| Crystal | Symmetry | Functional | Mean electron mass [m_e] |
|---|---|---|---|
| MgAl2SnN4 | Pmn21 | ML-r2SCAN | 0.277 |
| Sr3Nb2F16 | P21/m | ML-r2SCAN | 23.8 |
| Sr3Ru2O9 | P-1 | ML-r2SCAN | 14.1 |
| ZnFe2(V2O7)2 | P21/c | ML-r²SCAN+U | 16.8 |
| MgSi2B12 | Pbcm | ML-r2SCAN | 0.57 |
| Na2YAcF8 | I-4m2 | ML-r2SCAN | 0.59 |
| Be3Si2Ge6Te10O3 | R3c | ML-r²SCAN+rVV10, without spin-orbit coupling, over all directions | 0.39 |
| LiAl(SrH3)6(ClO4)2Cl2 | R-3 | ML-r²SCAN+U+rVV10 | 0.52 |
| K2ScZn2InF12 | P-31c | ML-r2SCAN | 0.68 |
| Ca4MgO5 | I4 | ML-r²SCAN, without spin-orbit coupling, over all directions | 0.61 |
| MgZnCd2Ga8Se8S8 | P21 | ML-r2SCAN | 0.221 |
| Fr2VCl6 | I4/mmm | ML-r²SCAN+rVV10 | 4.9 |
| LaSc3Mo4O14 | P-1 | ML-r²SCAN+U | 2.9 |
| USeSBr2 | C2/m | ML-r²SCAN+rVV10 | 15.7 |
| LiB(OH)4 (lithium metaborate dihydrate) | Pbca | ML-r2SCAN | 0.58 |
| In2Ge3SiS2 | P3m1 | ML-r²SCAN+rVV10 | 0.155 |
| TlPbBr2Cl | Cmcm | ML-r²SCAN+rVV10 | 0.50 |
| HgTa4O11 | Ima2 | ML-r2SCAN | 1.41 |
| C14H12N2O4SZn | P-1 | ML-r²SCAN+rVV10 | 7.5 |
| ZrAl2S3O2 | Pna21 | ML-r2SCAN | 1.68 |
| CsGaP2 | P21/c | ML-r²SCAN+rVV10 | 0.75 |
| Ni2ZnO3 | Immm | ML-r²SCAN, without spin-orbit coupling, over all directions | 0.33 |
| Zr2Ge4Bi6O21 | P1 | ML-r2SCAN | 0.99 |
| InWO4Cl | P4/nmm | ML-r²SCAN+U | 1.42 |
| In4SnSbTeAs | I-42m | ML-r²SCAN+rVV10 | 0.050 |
| NaHgAlF6 | P-31c | ML-r2SCAN | 0.72 |
| Tb6PtI10 | P-1 | ML-r²SCAN+rVV10 | 1.11 |
| BaFeCd2O2S2 | P3m1 | ML-r2SCAN | 0.56 |
| Sr7Cu8CoO16 | P-1 | ML-r²SCAN+U | 2.8 |
| K2MnSe3O12 | R-3m | ML-r2SCAN | 2.39 |
| C12H16N2O4 | P-1 | ML-r²SCAN+rVV10 | 5.0 |
| CsLu3In4F24 | P1 | ML-r2SCAN | 4.8 |